Machine-learning estimates for real and hypothetical materials

With ML-r²SCAN and HSE06, we obtain for SrMn2Cd2Sn3O12 in P-1 a total infrared absorption intensity of 16204 km/mol.
Calculations on CaMg2F6 in P-31m (at 300 K) with ML-r²SCAN+U yield a percentage contribution of four-phonon processes to the scattering of heat-carrying phonons of 7.
With ML-r²SCAN+rVV10, we obtain for Bi₂Sn₃ in I4/mmm, tetragonal a Fermi-level density of states of 0.49 per eV per atom.
Calculations on pyrochlore iridate Ir₂Lu₂O₇ with ML-r2SCAN yield an interband ε2 at 5 eV of 4.0.
Calculations on RhYZn₂ in Fm3̄m, cubic with ML-r2SCAN yield a reflectivity at 650 nm of 49 %.
With ML-r2SCAN, we obtain for CsGeO₆Sb in P312, trigonal a valence band DOS mass of 11 m_0.
Calculations on Si₁₋ₓGeₓ (x = 0.5)/Si₀.₇₈₁₂₅Ge₀.₁₂₅Sn₀.₀₉₃₇₅ on a (001) Si₀.₉₆₈₇₅Ge₀.₀₃₁₂₅ substrate with ML-HSE06 with spin–orbit coupling yield a predicted bandgap of the first layer of 0.8 eV.
With ML-r2SCAN, we obtain for Mg3Mn2N4 in C2/m a crystal binding energy relative to isolated atoms of 4.2 eV per atom.
Calculations on FeO₂₄P₆Sn₄ in P1̄, triclinic with ML-HSE06 yield a predicted direct band gap of 3.5 eV.
Calculations on AgRuSr₃ in R3, rhombohedral with ML-r2SCAN yield a Fermi-level DOS including spin-orbit effects of 0.64 per eV per atom.
Calculations on I4/mcm Mo5Si3(100) on Fm-3m Pd(100) with ML-r²SCAN+rVV10 yield a contact potential across the interface of -0.9 eV.
With ML-r²SCAN+rVV10, we obtain for Os(0001) bonded to BaSO₄(100) (remark: this method failed a lab check) a contact angle (CA) of 145 deg.
With ML-r²SCAN+rVV10 and r²SCAN, we obtain for CsSe₂Tm in P6₃/mmc, hexagonal an average LO phonon energy of 23 meV.
Calculations on C₄H₈Cl₁₆O₂ in P1̄, triclinic with ML-r2SCAN yield a r2SCAN Eg w/o SOC of 4.2 eV.
With ML-r2SCAN, we obtain for Ge₃Mg₄Si₄Y₂ in R3m, rhombohedral an rms band velocity at the Fermi level of 5.9 ×10⁵ m/s.
Calculations on Ba2(SeO4)Cl2 in C2/c with ML-r²SCAN with spin–orbit coupling yield a band gap Eg including spin-orbit coupling (r2SCAN) of 4.6 eV.